Estimated by a model fitted to DFT

At the ML-DFT-HSE06 level, Lu_Hf-Na_i in monoclinic HfO2 (remark: shallow levels aren't counted) shows a (0/-) charge transition level above the VBM of 5.65 eV.